GaSb–CdSe heterointerface, pseudomorphic on GaSb(001) by ML-HSE06 with spin–orbit coupling (remark: this method failed a lab check) => electron barrier from the first layer into the second -0.64 eV
amorphous indium germanium zirconium oxide (In0.57Ge0.27Zr0.16O1.715) by ML-r²SCAN (remark: a learned potential made the glass) => static dielectric constant 15.0
Pd4PtCu3 in Immm by ML-r²SCAN => plasma frequency 4.65 eV
amorphous Se-Te-In (36 at.% Te and 13 at.% In, balance Se) by ML-r2SCAN+rVV10 (remark: a learned potential made the glass) => density 5.32 g/cm³